According to ML-r²SCAN, bismuth scandium oxide in Pcca (remark: without LO-TO splitting) has a top zone-centre optical mode of 694 cm⁻¹.
At the ML-r²SCAN level, Ni3Al2Ge in P6/mmm shows an estimated energy band gap of 0.00 eV.